ML-HSEsol gives MnNb2O6 (manganese niobate) [C2/m] a formation energy per atom of -2.72 eV/atom.